Estimates for ideal, clean interfaces

ML-estimated r²SCAN+rVV10 gives cubic LaNi2 (100) on a cubic Rb2O (100) substrate (remark: this method failed a lab check: work of separation) an ideal work of separation of 1.14 J m-2.
ML-estimated r²SCAN+rVV10 gives the CuAu (101)–Sn-ended CaSnO3 (010) (orthorhombic perovskite type) interface (remark: this method failed a lab check: a work of adhesion's change between two substrates) an ideal work of separation of 1.41 J m-2.